# Learned estimates of DFT results for real and hypothetical materials (not first-principles results)

formula, space group, system, functional, remark, result
Ce(001) on HfO2(001) (baddeleyite structure), -, -, ML-r²SCAN+rVV10 with HSE06 band edges, -, Schottky barrier Φn 1.1 eV
YGeN, "C2/m, #12", (22-1)-oriented surface, ML-r2SCAN, -, γ_surf 0.8 J/m²
Pb31Be7Ga2S40, "P1, #1", (111)-oriented surface, ML-r2SCAN, -, γ_surf 0.3 J/m²
LiAl7O2N6, "Pnma, #62", antisite N on the Al sublattice (NAl), ML-DD-RSH-CAM, further charges may be stable, acceptor ionization energy (0/1-) 3.5 eV
SrNiF4, "Cmc2_1, #36", -, ML-r²SCAN+U and HSE06, -, optical permittivity ε_opt 2.3
YOF, C2/m, "(100) surface, from the bulk band edges", ML-r2SCAN, -, ionization potential (IP) 7.2 eV
Ag2WS4, "P1, #1", at a temperature of 300 K, ML-r²SCAN+rVV10, -, kL (no isotope scattering) 0.9 W m-1 K-1
"amorphous HfO2–TiO2–ZrO2–Al2O3 (54.4 mol% HfO2, 32.8 mol% TiO2, 10.3 mol% ZrO2, 2.6 mol% Al2O3)", -, -, ML-r2SCAN, a learned potential made the glass, static dielectric constant 22
SrLi4Ti2GeO9, "P2/c, #13", -, ML-r2SCAN, -, compression modulus 116 GPa
Li3MoN3, "Cc, #9", Mo-site Nb (NbMo), ML-DD-RSH-CAM, further charges may be stable, acceptor ionization energy (0/1-) 1.2 eV
TiVPbC, "P-3m1, #164", (10-12)-oriented surface, an ML model of the study of adsorption in HSE06 (starting from r²SCAN's structures), -, HSE06-calculated hydrogen adsorption energy ΔE_H -0.9 eV
"amorphous BaO–HfO2 (54 mol% BaO, 46 mol% HfO2)", -, -, ML-r²SCAN+rVV10, a learned potential made the glass, energy of formation from the elements -3.4 eV per atom
"amorphous Ta2O5–La2O3–Al2O3 (44 mol% Ta2O5, 33 mol% La2O3, 23 mol% Al2O3)", -, -, ML-r2SCAN, a learned potential made the glass, form. energy -3.3 eV per atom
Fm-3m ScAs(100) deposited on Pnma NiSi(001), -, -, ML-r²SCAN+rVV10, this method failed a lab check, work of separation 1.6 J/m²
LaSi3, "R-3m, #166", -, ML-r2SCAN, -, estimated band gap 0.0 eV
ordered Ti0.75Zr0.25O2, "P3_221, #154", -, ML-r2SCAN, -, mh* 4 m0
Ru on BeTe(110), -, -, ML-r2SCAN, -, interface energy 1.7 J/m²
Ge3Se4, "P3, #143", "(10-10)-oriented surface, from the bulk band edges", ML-HSE06, -, ionization potential (IP) 5.4 eV
YCu8Mn7O16, P-1, "Y migration by the vacancy mechanism, charge: 2, path: the easiest", ML-r²SCAN+U on a learned potential's paths, -, Em 2.3 eV
CsKCrO4, "P-1, #2", -, ML-r2SCAN, -, "directionally averaged lattice thermal conductivity κl at room temperature for a monoisotopic composition (Peierls–Boltzmann equation, r2SCAN) 0.6 W m-1 K-1"
WTc2N3, P4/mmm, -, ML-r2SCAN, -, estimated band gap 0.0 eV
Co2NbAl, "Fm-3m, #225", (331)-oriented surface, ML-r2SCAN, -, work function φ 4.3 eV
Sc4TiRh2Zn, "R-3m, #166", -, ML-r2SCAN, -, plasma frequency 2.6 eV
SrMgZn4I12, "P1, #1", -, ML-r²SCAN+U, without LO-TO splitting, highest Γ-point phonon frequency 254 cm^-1
amorphous Si11As28Se61 (at.%), -, -, ML-r²SCAN+D3, a learned potential made the glass, form. energy -0.1 eV per atom
V, "P6/mmm, #191", bismuth dissolved at low concentration, ML-r2SCAN, -, solution energy relative to the elemental solute 0.6 eV
Bi2O3, "R-3c, #167", (11-23)-oriented surface, ML-r²SCAN+rVV10, -, ionization potential (IP) 4.7 eV
MoS2 monolayer with an Al0.7Tm0.3O1.5 overlayer, -, -, ML-r²SCAN with hybrid band edges, a learned potential made the glass; this method failed a lab check; 4f levels left out, conduction band offset of the insulator with respect to the semiconductor 2.7 eV
Sr4Sc4O11, "P1, #1", -, ML-r2SCAN, -, E_form -3.3 eV per atom
amorphous Ge42Si4Se54, -, -, an ML model of a learned potential, -, dens. 4.5 g/cm³
amorphous Al69Ge4As9Sb18 (at.%), -, -, ML-r²SCAN+rVV10, a learned potential made the glass, dens. 4.2 g/cm³
crystalline IrC/HfO2 interface, -, -, ML-r2SCAN, a learned potential made the glass; this method failed a lab check, effective work function 4.7 eV